Machine-learned estimates follow: all values approximate what the named method would give, and none is a calculation or measurement. Some random noise has been added.

The best-site segregation energy that ML-predicted r2SCAN assigns to the LaSi (FeB type)/Ge(110) heterointerface hosting the Sb-on-Ge substitution (remark: an idealized interface) is -1.2 eV.
What does ML-predicted HSE06 give for the pair binding energy (energy of the isolated neutral defects minus that of the neutral pair) of the Bi_As substitutional defect paired with substitutional Si on the As site at nearest-neighbour distance in AlAs (F-43m)? about 0.3 eV.
Q: What is the ML-predicted r2SCAN+rVV10 relaxed interfacial work of separation for Cu(001)/B-ended aluminium diboride-type TiB2(0001) with 0.92 ML of N between film and substrate (remark: this method has passed no lab check, and failed one on pairs that react)? A: about 1.6 J/m2.
For a system consisting of Sn on a host lattice site at the PtSn4/Si(110) interface (remark: an idealized interface), the ML-predicted r2SCAN segregation energy is -0.6 eV.
In the ML-predicted r2SCAN description of antifluorite-type Li2O(111) covered first with 9.5e14 B atoms per square centimetre and then with Pt(111) (remark: not checked against measurements), the relaxed adhesion energy (work per area to split the interface, minimized over which surface keeps the impurity) is 1.6 J/m².
The ML-predicted HSE06 number for the pair binding energy of one Ti atom adsorbed on the sheet with substitutional Si on the W site as its nearest neighbour in monolayer WS2 (remark: all defects neutral) is 3.44 eV.
ML-predicted HSE06 puts the binding energy for Si (Fd-3m) containing interstitial Hf and Cl at an interstitial site as nearest neighbours (remark: all defects neutral) at about 1.2 eV.
Note that the ML-predicted HSE06 pair binding strength (energy by which the neutral pair lies below its separate neutral constituents) for an extra Au atom between lattice sites directly beside the Co-on-Y substitution in Y2O3 is about 2.5 eV.
